# Predictions of a model fitted to DFT

compound & symmetry & case & functional & remark & result \\
\hline
1L SnS supported on Rh(111) & - & - & ML-r2SCAN+rVV10 with HSE06 band edges & this method failed a lab check & electron barrier 0.8 eV \\
Sc2ZrFe9 & R-3m & (10-14) surface & ML-r2SCAN & - & surface energy 2.3 J/m2 \\
Al$_{x}$Ga$_{1-x}$P (x = 0.125)/Al$_{0.5}$Ga$_{0.5}$As$_{0.0625}$P$_{0.9375}$ heterojunction grown on GaP(001) & - & - & ML-HSE06 with spin–orbit coupling & this method failed a lab check & electron barrier from the first layer into the second -0.2 eV \\
MnGa(110) (P4/mmm)/AlAs(110) (F$\bar{4}$3m) Schottky contact & - & - & ML-r2SCAN+rVV10 with HSE06 band edges & this method failed a lab check & electron barrier 0.8 eV \\
CaLa2SnO6 & R-3 & - & ML-r2SCAN & without LO-TO splitting & highest zone-center phonon 645 cm-1 \\
La5GeBi4 & I4/m & (001) surface & ML-r2SCAN+rVV10 & - & work function 4.1 eV \\
monoclinic Nb$_{2}$CdCs$_{2}$O$_{6}$Cl$_{2}$ & Cm & - & ML-r2SCAN & without LO-TO splitting & highest zone-center phonon 893 cm-1 \\
hexagonal MnMg$_{3}$N$_{3}$ & P6$_{3}$/mmc & Mg antisite on the N site & ML-HSE06 & further charges may be stable & transition level above valence band (0/-1) 1.7 eV \\
1L MoSi$_{2}$N$_{4}$ supported on Pb(110) & - & - & ML-r2SCAN+rVV10 & - & unrelaxed work of separation 0.3 J/m² \\
cubic Os$_{2}$GaMg (211) surface & Fm$\bar{3}$m & - & ML-PBEsol & - & work function 4.2 eV \\
film of Si$_{0.7}$Hf$_{0.3}$O$_{1.22}$N$_{0.52}$ on 1L MoS$_{2}$ & - & - & ML-r2SCAN with hybrid band edges & a learned potential made the glass; this method failed a lab check & electron barrier 2.3 eV \\
monolayer GaTe on Rh(110) & - & - & ML-r2SCAN+rVV10 & - & unrelaxed work of separation 1.7 J/m² \\